Approximate values from a learned model for materials that may not exist (not first-principles results).

formula; space group; method; interband ε2 (1.5 eV)
ZnPt2Li3La3; P-62m; ML-r²SCAN; 23.5
BaTe2Si2; I4/mmm; ML-r²SCAN; 6.8
Sc4FeAu; C2/c; ML-r²SCAN; 21.3
Pd3La2Na; Cmcm; ML-r²SCAN; 18.1
CrAl2Sc2; P31m; ML-r²SCAN; 23.2
Al4AgBa2Ge3; R3m; ML-r²SCAN; 17.9
CuBi3Rh4; C2/m; ML-r²SCAN; 27.8
SrInCu2Te4; I-42m; ML-r2SCAN+rVV10; 1.97
Mg2PtRu; P4/mmm; ML-r²SCAN; 18.8
Mn4ZrMgSr2Na; C2/m; ML-r²SCAN; 19.4
LuScSi; I4/mmm; ML-r²SCAN; 19.4
NiAlNb5TaS5; P4mm; ML-r2SCAN+rVV10; 22.0
Au5Pt2CuZn8; R3m; ML-r²SCAN; 9.9
ScTi4N6; Cmcm; ML-r²SCAN; 3.53
Bi2Y4O; I4/mmm; ML-r²SCAN; 10.8
VZn4; I4/m; ML-r²SCAN; 29.3
Pt2Pd10SnIn4Al16; I4/mmm; ML-r²SCAN; 18.4
InZnMo2Co2Zr2; P-4m2; ML-r²SCAN; 29.4
PtZn8Ti3Sc3Y8; C2/m; ML-r²SCAN; 25.7
In24AlTi5Sr4Ba2; Ima2; ML-r²SCAN; 32.2
MoV2Ru4; Immm; ML-r²SCAN; 52.4
Zr2Sc3TiSn6; P4mm; ML-r²SCAN; 23.5
Rh12Pt7Pd; P21212; ML-r²SCAN; 39.0
Ga9NiSm2Ge2; P4/nmm; ML-r²SCAN; 40.9